non-crystalline Al0.4Ge0.33Si0.27O1.8 | ML-r2SCAN with HSE06's shift (remark: a learned potential made the glass; this method failed a lab check) | estimated Tauc gap: 5.0 eV
amorphous Si55Co27Mo18 oxide | ML-r2SCAN with HSE06's shift (remark: a learned potential made the glass; this method failed a lab check) | estimated Tauc gap: 4.3 eV
amorphous SiMgOxNy (Si:Mg = 92:8, O:N = 63:37) | ML-r2SCAN with HSE06's shift (remark: a learned potential made the glass; this method failed a lab check) | estimated Tauc gap: 5.4 eV
amorphous HfAlSrOxNy (Hf:Al:Sr = 63:28:9, O:N = 68:32) | ML-r2SCAN with HSE06's shift (remark: a learned potential made the glass; this method failed a lab check) | estimated Tauc gap: 3.8 eV
amorphous Si79B11Al10 oxynitride with 46% N | ML-r2SCAN with HSE06's shift (remark: a learned potential made the glass; this method failed a lab check) | estimated Tauc gap: 5.2 eV
non-crystalline Ge0.45S0.3Te0.15Ag0.1 | ML-r2SCAN with HSE06's shift (remark: a learned potential made the glass; this method failed a lab check) | estimated Tauc gap: 0.5 eV
non-crystalline Se0.55Zr0.26As0.19 | ML-r2SCAN with HSE06's shift (remark: a learned potential made the glass; this method failed a lab check) | estimated Tauc gap: 1.7 eV
amorphous Al45Ge43Ga12 oxide | ML-r2SCAN with HSE06's shift (remark: a learned potential made the glass; this method failed a lab check) | estimated Tauc gap: 4.4 eV
non-crystalline Al0.52Hf0.32Ti0.16O1.74 | ML-r2SCAN with HSE06's shift (remark: a learned potential made the glass; this method failed a lab check) | estimated Tauc gap: 4.3 eV
non-crystalline silicon aluminum oxynitride (Si0.97Al0.03O0.377N1.072) | ML-r2SCAN with HSE06's shift (remark: a learned potential made the glass; this method failed a lab check) | estimated Tauc gap: 4.8 eV
non-crystalline S0.82Ga0.18 | ML-r2SCAN with HSE06's shift (remark: a learned potential made the glass; this method failed a lab check) | estimated Tauc gap: 2.0 eV
non-crystalline Ta0.52Al0.34Si0.14O2.09 | ML-r2SCAN with HSE06's shift (remark: a learned potential made the glass; this method failed a lab check) | estimated Tauc gap: 4.9 eV
non-crystalline Ti0.61Hf0.28Al0.11O1.94 | ML-r2SCAN with HSE06's shift (remark: a learned potential made the glass; this method failed a lab check) | estimated Tauc gap: 4.1 eV
amorphous Ge14Sb10Te36Se40 | ML-r2SCAN with HSE06's shift (remark: a learned potential made the glass; this method failed a lab check) | estimated Tauc gap: 1.0 eV
amorphous Ti35Nb27Te19La19 oxide | ML-r2SCAN with HSE06's shift (remark: a learned potential made the glass; this method failed a lab check) | estimated Tauc gap: 4.0 eV
non-crystalline Ge0.57Sn0.2Se0.17Te0.06 | ML-r2SCAN with HSE06's shift (remark: a learned potential made the glass; this method failed a lab check) | estimated Tauc gap: 0.3 eV